Estimates from a network trained on simulations for materials that may not exist (not first-principles results):

Crystal, Space group, System, Method, Remark, Result
amorphous Sc0.8Tm0.2O1.09N0.27 on 4H-SiC, -, -, ML-r2SCAN with hybrid band edges, a learned potential made the glass; this method failed a lab check; 4f levels left out, electron barrier height 0.19 eV
Sb₂Te₃, "C2/m, monoclinic", "neutral missing Sb atom (v_Sb), antimony-rich environment", ML-r2SCAN+rVV10, -, E_form 1.04 eV
GeK₂Mg, "Cmcm, orthorhombic", "potassium–magnesium anti-site defect pair, charge: 0", ML-r²SCAN, -, formation energy of a pair of neighbouring anti-site defects 1.15 eV
LaPd₄Pr₂PtTh₃, "P1, triclinic", -, ML-r²SCAN, -, enthalpy of formation -0.80 eV per atom